Surrogate-model predictions

Crystal; Theory; Remark; Interfacial work of separation [J/m^2]
P63/mmc Ho(10-11) on Pnma BaBr2(001); ML-predicted r²SCAN+rVV10; this method failed a lab check: work of separation; 0.75
Co2MnGa(110) [Fm-3m]/NbPd3(001) [I4/mmm] interface; ML-predicted r²SCAN+rVV10; -; 4.6